Properties predicted by machine learning for possibly hypothetical materials (not first-principles results)

At the ML-PBEsol level, NaI$_{3}$O$_{8}$(110) surface [P-4] shows an ionization potential of 7.2 eV.
At the ML-r2SCAN+rVV10 level, the (0001) face of calcium indium sulfide Ca$_{2}$In$_{2}$S$_{5}$ [P-3m1] shows an ionization potential of 6.0 eV.
At the ML-r2SCAN level, the (211) face of copper nickel oxide Cu$_{2}$NiO$_{4}$ [I4$_{1}$/a] shows an ionization potential of 6.1 eV.
According to ML-PBEsol, the (010) face of bismuth scandium oxide Bi$_{2}$Sc$_{4}$O$_{9}$ [Pbam] has an ionization potential of 5.5 eV.
At the ML-r2SCAN level, the (10-14) surface of AgCrSe2 [R-3m] shows an ionization potential of 5.2 eV.
At the ML-r2SCAN level, Mg$_{3}$MoO$_{12}$Te$_{2}$(001) surface [Cmce] shows an ionization potential of 7.4 eV.
At the ML-r2SCAN+rVV10 level, the (120) face of mercury zinc selenide HgZnSe$_{2}$ [Pna2$_{1}$] shows an ionization potential of 5.7 eV.
According to ML-r2SCAN+rVV10, the (0001) face of sodium lithium scandium telluride NaLiSc$_{2}$Te$_{4}$ [R-3m] has an ionization potential of 3.4 eV.
According to ML-r2SCAN, CaNF(001) surface [C2/m] has an ionization potential of 4.0 eV.
At the ML-r2SCAN level, scandium arsenate(100) surface [I-4] shows an ionization potential of 8.6 eV.
At the ML-r2SCAN+rVV10 level, the (130) surface of NaAl3O5 [Cmcm] shows an ionization potential of 5.4 eV.
At the ML-r2SCAN+D4 level, the (0001) face of potassium gold sulfide KAu$_{31}$S$_{16}$ [R-3m] shows an ionization potential of 5.3 eV.
At the ML-r2SCAN level, BiAs$_{3}$O$_{9}$(100) surface [Cmc2$_{1}$] shows an ionization potential of 8.4 eV.
According to ML-r2SCAN, FrSbO$_{3}$(211) surface [Pm-3m] has an ionization potential of 5.4 eV.
According to ML-r2SCAN, the (10-14) face of calcium lead telluride CaPbTe$_{2}$ [R-3m] has an ionization potential of 4.8 eV.
At the ML-r2SCAN level, the (11-20) face of radium calcium manganese oxide Ra$_{3}$CaMn$_{4}$O$_{8}$ [R3m] shows an ionization potential of 2.7 eV.
According to ML-r2SCAN+rVV10, the (001) surface of CsRbC2O4 [Pnma] has an ionization potential of 4.6 eV.
At the ML-r2SCAN level, C$_{7}$H$_{4}$AgNO$_{5}$(10-1) surface [P2$_{1}$/c] shows an ionization potential of 5.7 eV.
At the ML-r2SCAN level, the (110) surface of Ce2ZnZr5N10 [Cm] shows an ionization potential of 4.5 eV.
According to ML-r2SCAN, the (111) face of potassium zinc platinum oxide K$_{2}$ZnPt$_{2}$O$_{6}$ [C2/m] has an ionization potential of 4.1 eV.
According to ML-r2SCAN+rVV10, AlLiSeS(100) surface [Cc] has an ionization potential of 6.1 eV.
According to ML-r2SCAN, cobalt(II) oxide(10-10) surface [P6$_{3}$mc] has an ionization potential of 4.6 eV.
According to ML-r2SCAN, the (0001) surface of CaSc2Se4 [R-3m] has an ionization potential of 6.8 eV.
At the ML-r2SCAN level, the (10-10) surface of NaCaLaF6 [P3] shows an ionization potential of 8.2 eV.
According to ML-r2SCAN+rVV10, the (110) surface of Sm10S19 [P42/n] (remark: 4f levels left out) has an ionization potential of 4.6 eV.
According to ML-r2SCAN, the (0001) face of strontium europium iridium oxide Sr$_{3}$EuIrO$_{6}$ [R-3c] has an ionization potential of 2.4 eV.
According to ML-r2SCAN+rVV10, the (10-1) face of magnesium titanium nitride MgTiN$_{2}$ [P2$_{1}$] has an ionization potential of 4.6 eV.
At the ML-r2SCAN+rVV10 level, In$_{3}$SbAs$_{2}$(103) surface [P-42$_{1}$m] shows an ionization potential of 4.9 eV.
At the ML-r2SCAN level, the (100) face of palladium indium oxide Pd$_{2}$In$_{2}$O$_{7}$ [C2/m] shows an ionization potential of 7.1 eV.
At the ML-r2SCAN+rVV10 level, the (001) face of zinc beryllium telluride ZnBe$_{3}$Te$_{4}$ [I-42m] shows an ionization potential of 5.4 eV.
At the ML-r2SCAN level, cesium trivanadate(001) surface [P2$_{1}$/m] shows an ionization potential of 6.0 eV.
At the ML-r2SCAN level, the (110) surface of CaZrV2O8 [I-4] shows an ionization potential of 7.8 eV.